Estimates for ideal, clean interfaces

Within estimated r2SCAN+rVV10, an In(110)/Nb₃Si₂(110) stack is found to have a work of separation of 2.62 J/m².

Within estimated r2SCAN+rVV10, an YbIn(110)/NbAs(103) stack is found to have a work of separation of 1.87 J/m².